Machine-learning estimates (not calculations)

| crystal | symmetry | functional | remark | result |
|---|---|---|---|---|
| Sr2Y4Pt9F9 | P-6 | ML-r2SCAN meta-GGA | - | shear modulus 40.4 GPa |
| BaHfI6 | R-3 | ML-r²SCAN+rVV10 | - | bulk modulus B0 14.5 GPa |
| rhombohedral RbDyO2(10-14) with a hexagonal YGa2(0001) overlayer | - | ML-r²SCAN+rVV10 with HSE06 band edges | this method failed a lab check; 4f levels left out | Schottky barrier Φn 0.98 eV |
| mercury titanate | R-3 | ML-r2SCAN meta-GGA | - | conduction-band effective mass 0.55 m0 |
| Sb(0001) on a CaSnO3(001) (orthorhombic perovskite structure) substrate | - | ML-r²SCAN+rVV10 | this method failed a lab check | ideal work of separation 0.47 J m-2 |
| Zn5In2S8 | P2 | ML-r2SCAN meta-GGA | without LO-TO splitting | top zone-centre optical mode 350 cm-1 |
| a-Te-As-Si (33 at.% As and 20 at.% Si, balance Te) | - | ML-r²SCAN+rVV10 | a learned potential made the glass | elastic modulus 19.9 GPa |
| lithium vanadium disulfide | P6_3/mmc | ML-r2SCAN meta-GGA | - | conduction-band effective mass 1.85 m0 |